Rough figures, taken from calculations and perturbed at random

* 4H-SiC (space group P63mc), F on C's site next to a vacancy of Si: approximate DFT-HSE06 (remark: v_Si can rearrange into a lower defect) binding energy Eb ((F_C-V_Si)²⁻ from F_C⁺ + V_Si³⁻, positive = bound) 4.26 eV